Surrogate-model predictions

ML-DFT-HSE06 gives tantalum diffusing interstitially in ZrO2 (space group #137) (tetragonal, 2+ charge state) a migration barrier of 2.15 eV.
ML-DFT-HSE06 gives W migration by the interstitial mechanism in Sc2O3 (space group Ia-3) (bixbyite, charge +2) a migration barrier of 2.44 eV.
ML-DFT-HSE06 gives bromine diffusing interstitially in Ge (space group #227) (diamond-cubic, 1- charge state) a migration barrier of 1.24 eV.
ML-estimated DFT-r2SCAN gives tantalum-vacancy-assisted migration of tantalum-site bismuth in TaN (space group #187) (WC-type) a migration barrier of 4.1 eV.
surrogate DFT-r2SCAN predicts that tantalum diffusing interstitially in Si2N2O (space group #36) (orthorhombic, neutral charge state) has a migration barrier of 0.98 eV.
surrogate DFT-r2SCAN predicts that Cr migration by the interstitial mechanism in SiGe (space group F-43m) (ordered zinc-blende, charge +2) has a migration barrier of 0.73 eV.
estimated DFT-r2SCAN gives lanthanum diffusing interstitially in Cu2O (space group #224) (cuprite, 3+ charge state) a migration barrier of 0.83 eV.
ML-predicted DFT-r2SCAN gives boron diffusing interstitially in MgO (space group #225) (rock-salt, 1+ charge state) a migration barrier of 2.11 eV.